compound  symmetry  theory  surface energy per unit area [J m⁻²]
(110)-oriented cubic ThNi2Bi surface  Fm-3m  ML-r²SCAN  0.84